Task: estimate the ML-DFT-r2SCAN result for HfZrWC3 in P3m1.
Answer: shear modulus 209 GPa

Q: What does ML-DFT-PBEsol give for Sr<sub>2</sub>C<sub>3</sub> (strontium carbide) in I-43d, no. 220?
A: The shear modulus is 30 GPa.

Task: estimate the ML-DFT-r2SCAN result for the Mg-Nb-Ni compound MgNbNi<sub>6</sub> in P4/mmm, no. 123.
Answer: shear modulus 92 GPa

Task: estimate the ML-r2SCAN+rVV10 result for Fe(C<sub>3</sub>H<sub>6</sub>O)<sub>2</sub>(BiCN)<sub>2</sub> in P-1, no. 2.
Answer: shear modulus 7 GPa

Task: estimate the ML-r2SCAN+rVV10 result for C4H6CdN8S2 in P21/c.
Answer: shear modulus 9 GPa

Task: estimate the ML-DFT-r2SCAN result for Zn<sub>2</sub>LaTaO<sub>6</sub> (zinc lanthanum tantalum oxide) in R3, no. 146.
Answer: shear modulus 53 GPa

Task: estimate the ML-DFT-r2SCAN result for B<sub>7</sub>AsO<sub>12</sub> in P-1, no. 2.
Answer: shear modulus 16 GPa

Task: estimate the ML-DFT-r2SCAN result for Sc4N3H3 in C2/m.
Answer: shear modulus 95 GPa